Approximate values from a learned model for materials that may not exist:

amorphous SiO2/HfO2 interface modified by an oxide layer of 50 at.% Ge and 50 at.% Sr on a cation basis
functional: ML-DFT (r2SCAN)
remark: a learned potential made the glass; this method failed a lab check; the HfO2 is largely crystalline
ΔV_th: -0.633 V

melt-quenched amorphous Al0.65Mg0.29B0.06O1.355
functional: ML-r²SCAN+rVV10
remark: a learned potential made the glass
Young's modulus of elasticity: 135 GPa

NaH2PO2 [No. 15], (11-1) facet, from the bulk band edges
functional: ML-DFT (r2SCAN)
VBM depth below vacuum: 6.61 eV

Rb4Ca2Y2HgCl16 [P-1]
functional: ML-r²SCAN+U
predicted energy gap: 3.43 eV

melt-quenched amorphous Si0.69Al0.22Sc0.09OxNy (N/(N+O) = 0.3)
functional: ML-hybrid DFT (HSE06)
remark: a learned potential made the glass
predicted band gap (tail states included): 4.35 eV

1T-PdTe2 (0001) on 4H SiC (10-10)
functional: ML-r²SCAN+rVV10
remark: this method failed a lab check
work of separation: 1.65 J/m2

P-3m1 Ag2F(10-10) on Fm-3m Co(111)
functional: ML-r²SCAN+rVV10
remark: this method failed a lab check
work of separation: 2.25 J/m2

Si10H10Li2O8S2 [P21/c]
functional: ML-r²SCAN+rVV10
valence-band hole effective mass: 2.86 m_0

ordered Na0.5Li0.5Te3 [No. 156]
functional: ML-r²SCAN+rVV10
predicted energy gap: 0.00 eV

NaIrSn2 [No. 63]
functional: ML-DFT (r2SCAN)
free-carrier plasma frequency: 4.11 eV

SrYZnSi [No. 216]
functional: ML-DFT (r2SCAN)
free-carrier plasma frequency: 3.87 eV

La4Zr8Zn8Ga3 [No. 63]
functional: ML-DFT (r2SCAN)
B_0: 80 GPa

aluminium nitride [No. 186], B substituting for Al (B_{Al})
functional: ML-r²SCAN with HSE06 band edges
remark: further charges may be stable
charge-state transition level (+/0) referenced to the VBM: 0.53 eV

ordered ZnTe0.75Se0.25 [No. 215], (331) facet
functional: ML-r²SCAN+rVV10
surface formation energy: 0.58 J/m2

IrTe2 on Si(111), with segregated Sb
functional: ML-r²SCAN with HSE06 band edges
remark: this method failed a lab check
electron Schottky barrier: 0.41 eV

La2ZrCo4Ag [No. 194]
functional: ML-DFT (r2SCAN)
predicted energy gap: 0.00 eV